# Properties predicted by machine learning for known or invented materials (not calculations)

1. a-Mg0.52Si0.44Sc0.04O0.79N0.45: ML-r2SCAN meta-GGA (remark: a learned potential made the glass) estimated gap with tail states 3.13 eV
2. a-Al2O3–SiO2–La2O3 (40.9 mol% Al2O3, 42.5 mol% SiO2, 16.5 mol% La2O3): ML-HSE06 hybrid DFT (remark: a learned potential made the glass) estimated gap with tail states 5.53 eV
3. a-Ge46Si13S41 (at.%): ML-r2SCAN+D3 (remark: a learned potential made the glass) estimated E_gap (excl. tail states) 1.54 eV
4. amorphous Sc35Si33Ti32 oxide: ML-HSE06 hybrid DFT (remark: a learned potential made the glass) estimated gap with tail states 4.49 eV
5. a-Si0.49Sc0.29La0.22O1.12N0.42: ML-HSE06 hybrid DFT (remark: a learned potential made the glass) estimated gap with tail states 4.31 eV
6. a-Ga11As24Sb17Te48 (at.%): ML-r2SCAN+D3 (remark: a learned potential made the glass) estimated E_gap (excl. tail states) 1.07 eV
7. a-Ge9As47Se44 (at.%): ML-HSE06 hybrid DFT (remark: a learned potential made the glass) estimated E_gap (excl. tail states) 2.03 eV
8. a-Al2O3–SiO2–Y2O3 (37 mol% Al2O3, 55.1 mol% SiO2, 8 mol% Y2O3): ML-HSE06 hybrid DFT (remark: a learned potential made the glass) estimated gap with tail states 5.61 eV